Surrogate-model predictions

[ML-estimated DFT-HSE06] ferroelectric orthorhombic HfO₂, interstitial F adjacent to an As-on-Hf substitution: binding energy (positive if they attract) (between neutral defects) = 2.98 eV
[estimated DFT-HSE06] 4H-SiC, Ti-on-Si substitution adjacent to an Au-on-Si substitution: binding energy (positive if they attract) (between neutral defects) = 0.17 eV